Surrogate-model predictions

{"compound": "wurtzite ZnO", "space_group": "P63mc", "system": "Li interstitial next to the Zn monovacancy", "method": "ML-predicted HSE06", "remark": "shallow levels aren't counted", "+1/0 transition level relative to the CBM (downward) [eV]": 2.45}